trigonal tungsten technetium carbide (WTc3C2) (P3m1), (0001) facet by ML-r²SCAN -> γ_surf 3.1 J/m^2